formula & functional & remark & rigid work of separation [J/m²] \\
\hline
Sb3Hf gate electrode on a-SiO2 & ML-r2SCAN & a learned potential made the glass & 0.15 \\
In3Ru gate electrode on a-Al2O3 & ML-r2SCAN & a learned potential made the glass & 0.44 \\
crystalline NbWC2 gate electrode on a-Al2O3 & ML-r2SCAN & a learned potential made the glass & 1.10 \\
LaTi gate electrode on a-HfSiO4, with 4.5 interfacial O atoms per nm² & ML-r2SCAN & a learned potential made the glass & 2.52 \\
IrCu gate electrode on a-ZrO2 & ML-r2SCAN & a learned potential made the glass & 1.68 \\
Rh3Hf gate electrode on a-SiO2 & ML-r2SCAN & a learned potential made the glass & 1.12 \\
ScMn gate electrode on a-Al2O3 & ML-r2SCAN & a learned potential made the glass & 3.55 \\
Re3Pb gate electrode on a-ZrO2, with 2 interfacial O atoms per nm² & ML-r2SCAN & a learned potential made the glass & 1.13 \\